Approximate values: calculated results with some random noise added.

We report the approximate HSE06 binding energy (positive if they attract) (Fermi level at mid-gap) for the Y–vacancy complex (Y$_{\mathrm{Hf}}$–Va$_{\mathrm{O}}$) in monoclinic ordered Hf$_{0.5}$Zr$_{0.5}$O$_2$ (#7, an ordered alloy) as about 0.53 eV.
For the Sb_Si defect coordinated to 2 Ge and 2 Si at site 2 in plane 1 of Si$_{0.5}$Ge$_{0.5}$/a-Ti$_{0.50}$(Si,Ge)0.50 junction sample 11, the segregation energy from the bulk expected from approximate r²SCAN (VASP, relaxed) is -1.20 eV.
System: the N self-interstitial in wurtzite aluminum nitride; functional: approximate HSE06; metastable transition level below conduction band (-2/-3): 1.38 eV.
The approximate r2SCAN prediction for the segregation energy (from the interior of Si) of interstitial hydrogen at the interface of germanium grown on (110)-oriented silicon (1.59×10¹⁴ per cm²) is about 0.09 eV.
Method: approximate HSE06; property: binding energy (positive if they attract) (Fermi level at mid-gap); structure: a vacancy of B next to a vacancy of N in h-BN (P63/mmc) (remark: v_B can rearrange into a lower defect); value: 5.57 eV.
In approximate r²SCAN+rVV10 with HSE06 band edges, the electron barrier from the lower sheet into the upper associated with a bismuth selenide/antimonene van der Waals heterostructure (remark: unreliable, as it has next to no gap) is -2.0 eV.
The short answer is that the approximate r²SCAN+rVV10 with HSE06 band edges valence offset (film less substrate) for a 6H silicon carbide (10$\bar{1}$0)/lead zirconate (011) (Pbam) junction is 1.91 eV.
With the approximate r2SCAN functional, the migration barrier (within the (0 0 1) plane) for Mn migration by the interstitial mechanism in YOF (R-3m, rhombohedral, charge +3, unpaired electrons: 4) (remark: r2SCAN's barrier changed by +0.32 eV from the smaller supercell to the larger, so it may not be converged in the cell's size; In r2SCAN a form with the displaced host atom further from the guest, or the host further rearranged, lies up to 0.4 eV below the lowest compact form; In r2SCAN the search met a form with two or more host atoms on other elements' sites, 2.9 eV under the path's top; The r2SCAN search in 96 sites also met a path whose top is at only about 2.0 eV; The lowest form's or the saddle's largest moves, in the smaller cell and then in HSE06, add up to over 0.8 Å, so HSE06's value is less sure) works out to about 2.74 eV.
The table lists the approximate dielectric-dependent hybrid + SOC electron barrier from the first layer into the second for Ba0.5Pb0.5TiO3/Sr0.5Pb0.5Sn0.25Ti0.75O3 on Sr0.5Pb0.5Sn0.25Ti0.75O3(001) (remark: this method failed a lab check: barrier for electrons) as 0.10 eV.
Note on Sn_Si at the a-Mo$_{0.33}$Si$_{0.67}$/Si contact (plane 3, site 1, 4 Si neighbours, sample 3): shift of the electron barrier with approximate r²SCAN (VASP, relaxed, k points: 4, spin orbit: False) is -0.04 eV.
The segregation energy (from the interior of Ge) that approximate r2SCAN assigns to P in place of Ge or Si at the interface of Si0.5Ge0.5 on Ge(001) (0.78×10¹⁴ per cm²) (remark: the alloy is an ordered stand-in) is about -0.20 eV.
